- amorphous As14Si5S81: ML-hybrid DFT (HSE06) (remark: a learned potential made the glass) predicted E_gap (excl. tail states) 3.05 eV
- a-Si35.6Mg1.9O41.2N21.3: ML-hybrid DFT (HSE06) (remark: a learned potential made the glass) predicted electronic band gap taking tail states into account 4.60 eV
- amorphous germanium-arsenic-antimony-selenium (9 at.% Ge, 7 at.% As, 19 at.% Sb and 65 at.% Se): ML-hybrid DFT (HSE06) (remark: a learned potential made the glass) predicted E_gap (excl. tail states) 2.06 eV
- amorphous Al-doped SiO2 (3 cation % Al): ML-DFT (r2SCAN) (remark: a learned potential made the glass) predicted electronic band gap taking tail states into account 5.24 eV
- amorphous germanium-arsenic-selenium-sulfur (9 at.% Ge, 36 at.% As, 41 at.% Se and 14 at.% S): ML-hybrid DFT (HSE06) (remark: a learned potential made the glass) predicted E_gap (excl. tail states) 2.29 eV
- a-Al-Si-La-O (cation ratio Al:Si:La = 38:32:30): ML-DFT (r2SCAN) (remark: a learned potential made the glass) predicted electronic band gap taking tail states into account 4.36 eV
- amorphous silicon-antimony-tellurium (26 at.% Si, 11 at.% Sb and 63 at.% Te): ML-hybrid DFT (HSE06) (remark: a learned potential made the glass) predicted E_gap (excl. tail states) 1.65 eV
- amorphous silicon-tellurium (42 at.% Si and 58 at.% Te): ML-r2SCAN+D3 (remark: a learned potential made the glass) predicted E_gap (excl. tail states) 1.36 eV
- amorphous Ge39Sb11S40Se10: ML-r2SCAN+D3 (remark: a learned potential made the glass) predicted E_gap (excl. tail states) 1.54 eV
- amorphous gallium-germanium-arsenic-selenium (5 at.% Ga, 4 at.% Ge, 33 at.% As and 58 at.% Se): ML-r2SCAN+D3 (remark: a learned potential made the glass) predicted E_gap (excl. tail states) 1.67 eV
- a-La-Si-O (cation ratio La:Si = 57:43): ML-hybrid DFT (HSE06) (remark: a learned potential made the glass) predicted electronic band gap taking tail states into account 5.60 eV
- a-Si-Sr-Ta-O (cation ratio Si:Sr:Ta = 42:36:22): ML-hybrid DFT (HSE06) (remark: a learned potential made the glass) predicted electronic band gap taking tail states into account 5.21 eV
- amorphous germanium-antimony-selenium (8 at.% Ge, 31 at.% Sb and 61 at.% Se): ML-r2SCAN+D3 (remark: a learned potential made the glass) predicted E_gap (excl. tail states) 1.59 eV
- a-Al-Ta-Ti-Si-O (cation ratio Al:Ta:Ti:Si = 61:26:8:5): ML-hybrid DFT (HSE06) (remark: a learned potential made the glass) predicted electronic band gap taking tail states into account 4.66 eV
- a-Si-Ta-Y-O (cation ratio Si:Ta:Y = 47:38:15): ML-hybrid DFT (HSE06) (remark: a learned potential made the glass) predicted electronic band gap taking tail states into account 5.08 eV
- amorphous germanium-silicon-sulfur (16 at.% Ge, 22 at.% Si and 62 at.% S): ML-r2SCAN+D3 (remark: a learned potential made the glass) predicted E_gap (excl. tail states) 2.55 eV